Estimated by a model fitted to DFT

Within estimated HSE, a vacancy of Zr next to a vacancy of Zr in monoclinic ZrO2 (P21/c) (remark: shallow levels aren't counted) is found to have a transition level below conduction band (0/-1) of 3.5 eV.